Formula, Symmetry, System, Theory, Remark, Result
GaMnO6Se, P-1, at 300 K, ML-r2SCAN+U, -, k_L (no isotope scattering) 10.6 W/m·K
Mo2O8Si, C2, -, ML-DFT (r2SCAN), without LO-TO splitting, ω_max(Γ) 1071 cm⁻¹
AlAuNi7Sn8Ta6, Pmm2, -, ML-DFT (r2SCAN), -, rigidity modulus 75 GPa
AlAs0.6875P0.3125/Al0.25Ga0.75As on GaAs(001), -, -, ML-HSE06 + spin-orbit coupling, this method failed a lab check, valence band offset ΔE_v (positive if lower in Al0.25Ga0.75As) -0.55 eV
BiKSc7Sn7Te23, P-31m, (2-1-11) face, ML-r2SCAN+rVV10, -, specific surface energy 0.33 J/m2
F impurity in Ni at T = 450 K, -, -, ML-DFT (r2SCAN), -, intergranular segregation free energy -1.48 eV
Al3B2Rh5, P4/mbm, "neutral vacancy on the B sublattice, B-rich", ML-DFT (r2SCAN), -, E_f 0.39 eV
CaPd4Ru6, P-6m2, -, ML-DFT (r2SCAN), -, compression modulus 204 GPa
Ni(100) contact to single-layer SnSe, -, -, ML-r2SCAN+rVV10 with HSE06 band edges, this method failed a lab check, n-type Schottky barrier height 0.52 eV
Cs5InTe4, P-42m, temperature: 300, ML-r2SCAN+rVV10, -, mean κ_lat at 300 K with no phonon–isotope scattering (r2SCAN phonon BTE) 0.35 W/m·K
"a-SiO2/(Dy,Ra)O_x/a-HfO2 (Dy:Ra = 50:50 in the interlayer)", -, -, ML-DFT (r2SCAN), a learned potential made the glass; this method failed a lab check; the HfO2 is largely crystalline, V_t shift -0.767 V
OsRe3Zr2, R-3, -, ML-DFT (r2SCAN), -, rigidity modulus 66 GPa
CuPbO3, P21/m, Bi on Pb's site, ML-hybrid DFT (HSE06), further charges may be stable, charge-state transition level (1+/0) referenced to the VBM 1.32 eV
CaMgNi2Zn8, R-3m, (11-20) face, ML-RPBE, -, E_ad of N using RPBE 0.04 eV
AgCuF6Zn, C2/c, -, ML-hybrid DFT (HSE06), -, predicted band gap E_g 2.33 eV
AlMgPd2, I4/mmm, -, ML-DFT (r2SCAN), -, ω_p 7.38 eV
Ag2F6Tc, P-1, -, ML-DFT (r2SCAN), -, hole mass 8.3 m0
"Ga0.4375In0.5625As–In0.8125Al0.0625Ga0.125Sb heterointerface, (001) orientation, at the in-plane lattice constant of InAs", -, -, ML-HSE06 + spin-orbit coupling, this method failed a lab check, conduction band offset ΔE_c (positive if lower in In0.5625Ga0.4375As) 0.75 eV
amorphous Zn49Sb32Si11Al8 oxide, -, -, ML-r2SCAN+rVV10, a learned potential made the glass, Young's modulus 94 GPa
FeMg3O4, P-43m, "vacancy on the O sublattice, in the growth that favours it most", ML-r2SCAN with HSE06 band edges, further charges may be stable, formation energy ΔE_f with the Fermi level at the center of the bandgap 2.63 eV
CoO6SbSr2, C2/m, -, ML-r2SCAN+U, -, average electron effective mass 12.6 m0
Ag3Cu8InLa4, C2, -, ML-DFT (r2SCAN), -, ω_p 2.88 eV
Ti2N on BP(110), -, -, ML-DFT (r2SCAN), -, γ_int 1.48 J/m2
"β-AlGaO3–β-Al0.75In0.5Ga0.75O3 heterointerface, (001) orientation, at the in-plane lattice constant of β-Al0.5In0.25Ga1.25O3", -, -, an ML model of a dielectric-dependent hybrid + spin-orbit coupling, this method failed a lab check, valence band offset ΔE_v (positive if lower in β-Al0.75In0.5Ga0.75O3) -0.21 eV